Surrogate-model predictions

surrogate r²SCAN+rVV10 gives the tetragonal Sn(101)/rock-salt NaI(110) interface (remark: this method failed a lab check: work of separation) a work of separation of 0.3 J/m². surrogate r²SCAN+rVV10 predicts that the rhombohedral RbSmO2(0001)/tetragonal ZrO2(001) interface has a work of separation of 0.3 J/m².